Estimates, from a fitted model

For each compound: ML-estimated highest phonon frequency [THz]; ML-estimated atomic volume [Å³]; ML-estimated formation enthalpy [eV/atom]; ML-estimated fusion temperature [kelvin]; ML-estimated Debye temperature Θ_D [K]
Cu2 Fe1 O5 Sm1, 19, 11.4, -1.90, 1600, 411
Al5 N1 Sn3, 16, 20, -0.12, 770, 298
Mg1.25Ca0.75FeH6, 57, 8.4, -0.40, 1200, 645
Br1 C1 K1 O1, 52, 23, -1.30, 560, 166
Bi2 Co1 Cr1 O6 [P21/c], 21, 12.5, -1.57, 1300, 310
C4 Fe1 N2 O4, 67, 16.3, -0.60, 670, 299
Al1 Cl4 Rb1, 15, 31, -2.09, 550, 166
C2 Cd1, 51, 14.5, 0.65, 1100, 300
Lu4Ge0.45Si2.55O12, 31, 12.3, -3.54, 2200, 444
N1 O3, 57, 13.8, -0.03, 220, 216
As3 La3 O18 Y4, 25, 13.9, -3.18, 2000, 431
K4 O6, 28, 17.9, -1.09, 740, 283
La1.94Er0.06MnCoPb0.1S6, 11, 21, -1.61, 1400, 284
Br6 I1 Mn1 N4 O1, 34, 28, -0.15, 390, 123
Br1 Cs2 Cu1, 4.1, 43, -0.95, 620, 109
C1 N1 Rb1 Te1, 66, 28, -0.24, 530, 135